Values estimated by a neural network (not first-principles results):

Calculations on the (1 1 1̄) face of COY₄ (P2/m, #10) with ML-DFT (r2SCAN) yield a surface energy of 0.99 J/m2.